Neural-network predictions for materials that may not exist

Mn in Au at 600 K was studied in ML-DFT-r2SCAN, where its free energy of grain boundary segregation equals -0.05 eV.